Machine-learning estimates for real and hypothetical materials.

Nd2O2S (No. 164) by ML-r2SCAN meta-GGA => total (electronic + ionic) dielectric constant 13.7
Ba3Al2ZrO8 (No. 164) by ML-r2SCAN meta-GGA => total (electronic + ionic) dielectric constant 25.5
ordered Mg0.2Zn0.8O (No. 82) by ML-r2SCAN meta-GGA => total (electronic + ionic) dielectric constant 8.1
SrBe3O4 (No. 190) by ML-r2SCAN meta-GGA => total (electronic + ionic) dielectric constant 8.7